Q: What does ML-r2SCAN and r2SCAN+rVV10 give for EuZr2PbF12 in Pnma?
A: The optical permittivity ε_opt is 2.83.